Properties predicted by machine learning for possibly hypothetical materials (not simulated directly)

Q: What does an ML model of the study of a defect (r²SCAN+rVV10, against HSE06's band edges) give for hydrogen at an interstitial site in anti-K2NiF4-type Ca4Bi2O (remark: further charges may be stable)?
A: The defect's formation energy in mid-gap, under the growth that favours it is 1.19 eV.

Q: What does ML-r2SCAN meta-GGA give for potassium orthovanadate in Imm2 (remark: without LO-TO splitting)?
A: The highest zone-center phonon frequency is 848 cm⁻¹.

Task: estimate the ML-r2SCAN meta-GGA result for the (101) surface of LaAgGe2S6 in C2/c.
Answer: surface energy 0.35 J/m²

Q: What does ML-r²SCAN+rVV10 with HSE06 band edges give for NdSe(100) [Fm-3m] deposited on HfO2(111) [Fm-3m] (remark: this method failed a lab check; 4f levels left out)?
A: The electron barrier is 0.50 eV.

Task: estimate the ML-r2SCAN meta-GGA result for a LaSr/HfO2 gate stack, with 7 interfacial O atoms per nm² (remark: a learned potential made the glass).
Answer: unrelaxed work of separation 3.16 J/m²

Task: estimate the ML-r²SCAN+rVV10 result for PtSnBiTe3 in Imm2.
Answer: formation energy -0.26 eV per atom

Q: What does ML-r²SCAN+rVV10 give for amorphous indium-arsenic-antimony-selenium (12 at.% In, 19 at.% As, 20 at.% Sb and 49 at.% Se) (remark: a learned potential made the glass)?
A: The density is 5.24 g/cm³.

Q: What does ML-r2SCAN meta-GGA give for ZrTa16MnMo3Ru in P21/m?
A: The plasma frequency is 3.92 eV.